ML-r2SCAN+rVV10 predicts that an orthorhombic PbZrO3(001)/orthorhombic Cs2S3(110) junction (remark: this method failed a lab check) has a work of separation W_sep of 0.54 J m⁻².